formula, space group, system, method, remark, VBM depth below vacuum [eV]
SrMoO4, P21/c, "(001) surface, from the bulk band edges", ML-DFT (r2SCAN), -, 7.82
Bi2O2Se (0 1 0) surface, Pnnm, from the bulk band edges, ML-hybrid DFT (HSE06), -, 5.79
As2P2S5O5, Pmmn, "(010) surface, from the bulk band edges", ML-hybrid DFT (HSE06), -, 7.20
InGaAs2, F-43m, "(110) surface, from the bulk band edges", ML-r2SCAN+rVV10, -, 4.98
Cu3O2(O2), P-1, "(0 0 1)-oriented surface, from the bulk band edges", ML-hybrid DFT (HSE06), -, 7.37
Al2In6Te9Se3, P2/m, "(111) surface, from the bulk band edges", ML-DFT (r2SCAN), -, 5.64
BaCaGe (2 1 0) surface, Pnma, from the bulk band edges, ML-hybrid DFT (HSE06), -, 3.03
6H-perovskite Ba3ZnRu2O9 (10-10) surface, -, from the bulk band edges, ML-hybrid DFT (HSE06), -, 5.10
Ba3SrRu2O9 (01-12) surface, P-3m1, from the bulk band edges, ML-hybrid DFT (HSE06), -, 5.37
LuWO4 (1 1 0) surface, C2/c, from the bulk band edges, ML-hybrid DFT (HSE06), -, 3.56
K6SrSi4O12 (2 0 -1) surface, C2/m, from the bulk band edges, ML-hybrid DFT (HSE06), -, 5.43
LaSF (10-11) surface, P63/mmc, from the bulk band edges, ML-DFT (r2SCAN), -, 6.10
Ag2PdF6 (3 1 0) surface, P42/mnm, from the bulk band edges, ML-hybrid DFT (HSE06), -, 8.39
LiAc2HO3 (1 0 1) surface, Immm, from the bulk band edges, ML-DFT (r2SCAN), -, 4.31
TmFeO3 (1 0 0) surface, Pnma, from the bulk band edges, ML-r2SCAN+U, 4f levels left out, 6.31
LaF5 (1 1 0) surface, I4/m, from the bulk band edges, ML-hybrid DFT (HSE06), -, 10.80
Na3Se4 (0 1 1) surface, Pm, from the bulk band edges, ML-r2SCAN+rVV10, -, 4.34
Sc2AlN3 (0 1 0) surface, Imm2, from the bulk band edges, ML-hybrid DFT (HSE06), -, 4.26
C14H11N3O2S, P-1, "(010) surface, from the bulk band edges", ML-hybrid DFT (HSE06), -, 5.69
C2H8N2O3Pt, P212121, "(110) surface, from the bulk band edges", ML-hybrid DFT (HSE06), -, 6.16
CsCeMo2O8 (10-10) surface, P-3m1, from the bulk band edges, ML-hybrid DFT (HSE06), -, 6.38
C4H12BrP (0001) surface, P63mc, from the bulk band edges, ML-r2SCAN+rVV10, -, 6.43
MgSnP2 (0 0 1) surface, P41212, from the bulk band edges, ML-hybrid DFT (HSE06), -, 5.73
BaTiO3, Cmc21, "(110) surface, from the bulk band edges", ML-DFT (r2SCAN), -, 5.43